Surrogate-model predictions

Crystal, Method, Work of separation [J/m²]
Fm-3m La(111)/C2/m NbAs₂(001) junction, estimated r2SCAN+rVV10, 3.79
Pm-3m NbIr3(111) on Fd-3m YPt2(111), estimated r2SCAN+rVV10, 4.42